Estimates, from a fitted model

Columns: ML-estimated thermal conductivity [W/(cm K)]; ML-estimated atomic volume Ω [Å³/atom]; ML-estimated polycrystalline bulk modulus [GPa]
K2Li3GaO4 [Ibam] 0.0289 12.51 61
Zr0.0232Hf0.5568Bi1.34S3.08 0.0084 23.6 42.8
ordered Al0.75In1.25O3 0.107 11.37 196
Yb3Sc2Al0.45Ga2.55O12 [Ia-3d] 0.0404 11.88 169
Rb6MnAgBiBr12 0.00334 35.6 16.3
Eu3GdBe6P7 0.0451 17.56 71
MgSb 0.0290 27.2 42.1
CaGeAs2 0.0351 24.3 48.0
FeS0.01Se0.99 0.0464 19.24 31.1
Mg0.68Tm0.001Mo1.319O4 0.054 11.30 143
Zr2Te2P 0.114 24.5 41.8
Cu3TlSe3 0.0326 20.7 42.0
O7Yb4Zn 0.0381 12.87 153
InSiSn3 0.256 25.6 54
La2Ti0.3CoIr0.7O6 0.0220 12.32 157
Ga5Yb3Te12 0.0090 30.8 32.8
TiNiP 0.083 12.48 180
Cu3NbS3.37Se0.63 0.0284 20.5 44.8
CuCr0.7Sn1.3S4 0.0116 19.44 70
KSe 0.0110 35.3 18.3
Ba4AlP2N7 0.0242 16.03 94
YFeSb 0.0392 21.4 81
Sm2EuLi4Al2 0.0309 24.2 33.2
CaEu2Dy2O7 0.0296 13.97 137